Bi5 Ga9 Nb1 Ti1 in C2/m by ML-optB86b-vdW => ΔEf 0.0 eV per atom
Ag2 Be1 Ge1 Te4 in I-4, Be_Ge–Ge_Be double antisite, charge: 0 by ML-r²SCAN+rVV10 => energy required to interchange two atoms on nearby lattice sites 0.7 eV
Mg4 N6 P3 S4 Y1 in P-1 by ML-r²SCAN+rVV10 => ΔEf -1.2 eV per atom
Ca2 Hf1 O16 P4 Zr1 in P-1, (101)-oriented surface by ML-r²SCAN+rVV10 => E_vac − E_VBM 7.4 eV